Neural-network predictions for real and hypothetical materials (not first-principles results):

formula & symmetry & system & functional & remark & result \\
\hline
Ba$_{3}$Ho$_{2}$ScIn$_{2}$Si$_{5}$ & P4/mbm, tetragonal & - & ML-r2SCAN meta-GGA & - & stiffness coefficient c$_{13}$ 32 GPa \\
BaTi$_{2}$CoW$_{3}$O$_{15}$ & P1, triclinic & - & ML-r2SCAN+U shifted to the HSE06 gap & - & direct-transition absorption coefficient α(589 nm) 0.0 per μm \\
Ca$_{3}$Zn$_{5}$Bi$_{6}$Sb$_{2}$ & P3m1, trigonal & - & ML-r2SCAN+rVV10 & - & universal elastic anisotropy index 0.63 \\
LaCeTi$_{2}$InSi & R3m, rhombohedral & - & ML-r2SCAN meta-GGA & - & imaginary part of the interband dielectric function at 1 eV 34.1 \\
Cs$_{3}$Rb$_{5}$Na$_{2}$Si$_{5}$Te$_{10}$S$_{5}$ & I4mm, tetragonal & 300 K & ML-r2SCAN+rVV10 & - & c-axis lattice thermal conductivity 0.343 W m⁻¹ K⁻¹ \\
Ba2Ag3AuAl4 & P-4m2 & - & ML-r2SCAN meta-GGA & - & stiffness coefficient c$_{12}$ 26 GPa \\
La$_{5}$MnOs$_{3}$Po$_{16}$ & P-1, triclinic & - & ML-r2SCAN+U & - & magnetic moment per atom 0.007 μB per atom \\
Rb$_{5}$SnAs$_{3}$ & Pnma, orthorhombic & - & ML-r2SCAN+rVV10 & - & stiffness coefficient c$_{33}$ 31 GPa \\
AgAl$_{3}$Ti$_{2}$O$_{9}$ & P-3m1, trigonal & - & ML-r2SCAN shifted to the HSE06 gap & - & RI (long-wavelength limit) 2.03 \\
AlZnGaNiPd$_{4}$ & Pmm2, orthorhombic & - & ML-r2SCAN meta-GGA & - & B 170 GPa \\
Ca$_{4}$ScAg$_{5}$ & P4/mmm, tetragonal & - & ML-r2SCAN meta-GGA & - & stiffness coefficient c$_{44}$ 20.7 GPa \\
NaCa$_{2}$YI$_{8}$ & P2/m, monoclinic & - & ML-r2SCAN+rVV10 shifted to the HSE06 gap & - & Abbe no. 19.5 \\
NPdB$_{4}$ & Cmce, orthorhombic & - & ML-r2SCAN meta-GGA & - & visible light transmittance of a 10 nm film 47.8 % \\
GaN & Pbca, orthorhombic & neutral gallium-site vacancy & ML-r2SCAN meta-GGA & - & M$_{tot}$(with vacancy) − M$_{tot}$(pristine) 2.156 μ_B \\
silver(001)/ζ-Fe2N-type ditungsten carbide (101) stack & - & - & ML-r2SCAN+rVV10 & this method failed a lab check & contact angle 14 degrees \\
Y$_{2}$ZnO$_{4}$ & Cmce, orthorhombic & - & ML-r2SCAN+U & - & estimated E$_{g}$^dir 2.85 eV \\